Machine-learning estimates, not calculations

ζ-Fe2N-structured V2C (111) covered by CuAu (101) by estimated r²SCAN+rVV10 (remark: this method has passed no lab check, and failed one on pairs that react) => work of separation 2.92 J/m²
fcc Au (110) on top of CsCl-type YbPd (110) by estimated r²SCAN+rVV10 => work of separation 2.79 J/m²
tetragonal K2PtCl4 (201) on top of cubic LiCl (100) by estimated r²SCAN+rVV10 => work of separation 0.24 J/m²
tetragonal Mn2Au (001) on top of orthorhombic Pd3S (001) by estimated r²SCAN+rVV10 => work of separation 3.22 J/m²
TiSi2 (010) (Cmcm) on top of trigonal Rb2PtC2 (10-10) by estimated r²SCAN+rVV10 (remark: this method failed a lab check: work of separation) => work of separation 0.55 J/m²
hexagonal Zr5Ge3 (10-10) on top of hexagonal WS2 (0001) by estimated r²SCAN+rVV10 (remark: this method failed a lab check: work of separation) => work of separation 1.74 J/m²
P4/nmm NdSF(001) on P213 ZrOS(100) by estimated r²SCAN+rVV10 => work of separation 1.49 J/m²
P213 PdGa(100) on R-3m B(01-12) by estimated r²SCAN+rVV10 (remark: this method failed a lab check: work of separation) => work of separation 3.12 J/m²
hexagonal C (0001) on top of tetragonal AlInAs2 (112) [zincblende (110)] by estimated r²SCAN+rVV10 (remark: this method failed a lab check: work of separation) => work of separation 0.26 J/m²
rhombohedral CrI3 (0001) on top of rhombohedral RbErO2 (0001) by estimated r²SCAN+rVV10 => work of separation 0.28 J/m²
cubic TiIr3 (100) on top of γ-AgI (110) by estimated r²SCAN+rVV10 (remark: this method failed a lab check: work of separation) => work of separation 1.82 J/m²
cubic LaMg2 (111) on top of hexagonal La (0001) by estimated r²SCAN+rVV10 => work of separation 1.78 J/m²